Values estimated by a neural network for real and hypothetical materials (not first-principles results).

compound & symmetry & case & method & remark & result \\
\hline
Sr$_2$Y$_2$ZnCu$_{15}$P$_2$ & R$\bar{3}$m, rhombohedral & - & ML-r2SCAN & without LO-TO splitting & maximum zone-center phonon frequency (no LO-TO splitting) 325 cm⁻¹ \\
Zr$_4$Sc$_{13}$Ni$_{15}$Pd$_2$ & P$\bar{6}$m2, hexagonal & - & ML-r2SCAN & - & predicted E$_{gap}$ 0.00 eV \\
glassy Ta$_{12.5}$Si$_{7.8}$Hf$_{5.6}$Ti$_{5.3}$O$_{68.8}$ & - & - & ML-r2SCAN & a learned potential made the glass & ε$_s$ 13.6 \\
LiPrO$_2$ & P2$_1$/c, monoclinic & substitutional Mg impurity at the Pr site (MgPr) & ML-DD-RSH-CAM & further charges may be stable; 4f levels left out & (0/1-) acceptor level above the valence band 1.58 eV \\
interface of β-Al$_{0.75}$In$_{0.25}$GaO$_3$ with β-Al$_{0.5}$In$_{0.25}$Ga$_{1.25}$O$_3$, pseudomorphic on β-Al$_{1.25}$In$_{0.25}$Ga$_{0.5}$O$_3$($\bar{2}$01) & - & - & an ML model of a dielectric-dependent hybrid + SOC & this method failed a lab check & band offset CBM(β-Al$_{0.5}$In$_{0.25}$Ga$_{1.25}$O$_3$) − CBM(β-Al$_{0.75}$In$_{0.25}$GaO$_3$) -0.24 eV \\
Pd(111) on a V-terminated VB$_2$(0001) substrate & - & - & ML-r²SCAN+rVV10 & this method failed a lab check & interface separation energy 5.44 J/m2 \\
glassy La–Si–O–N (33.8 at.% La, 9.5 at.% Si, 30.6 at.% O and 26.1 at.% N) & - & - & ML-r²SCAN+rVV10 & a learned potential made the glass & mass density 5.81 g cm⁻³ \\
Li$_3$TaTe$_4$ (100) surface & P$\bar{4}$3m, cubic & from the bulk band edges & ML-r²SCAN+rVV10 & - & ionization potential (IP) 4.73 eV \\
ScNi$_2$ contact on 3C-SiC(001) & - & - & ML-r²SCAN with HSE06 band edges & this method failed a lab check & Φ$_{Bn}$ 0.51 eV \\
Fm-3m HfO2(110) on Fdd2 PtF4(100) & - & - & ML-r²SCAN+rVV10 with HSE06 band edges & - & band offset VBM(HfO$_2$) − VBM(PtF$_4$) 0.47 eV \\
K$_2$SnCrO$_6$ & Fm$\bar{3}$m, cubic & - & ML-r²SCAN, quasi-harmonic to first order & - & direction-averaged linear expansion coefficient α$_L$(300 K) computed with the r2SCAN functional 13.9 ppm/°C \\
Ca2GeO4 & Fddd & - & ML-r2SCAN & - & ε(0) 8.8 \\